Predictions of a model fitted to DFT for possibly hypothetical materials (not first-principles results).

melt-quenched amorphous ZrAlPOx (Zr:Al:P = 48:35:17) / ML-r²SCAN (remark: a learned potential made the glass) / static relative permittivity: 13.4